Surrogate-model predictions

ML-estimated r2SCAN gives vanadium migration by the interstitial mechanism in SiO2 in P3221 (α-quartz, charge 0) a migration barrier of 0.84 eV.